# Values estimated by a neural network (not first-principles results)

Q: What does ML-r2SCAN+rVV10 give for amorphous Mg–Si–Se (30 at.% Mg, 30 at.% Si and 40 at.% Se) (remark: a learned potential made the glass)?
A: The Young's modulus of elasticity is 50.7 GPa.